These calculated values have been blurred a little, so none is exact

According to approximate HSE06, the -2 state of Se_P–V_P pair in GaP (zinc-blende) has a rate-limiting migration barrier (in all three dimensions) of 2.77 eV.

At the approximate HSE06 level, substitutional Sn on the Ga sublattice diffusing with a Ga vacancy, q = -2 in GaAs (zinc-blende) shows a hopping barrier for long-range diffusion (in all three dimensions) of 2.17 eV.

According to approximate HSE06, the 0 state of diffusing Pd interstitials in silicon has a long-range migration barrier (in all three dimensions) of 0.17 eV.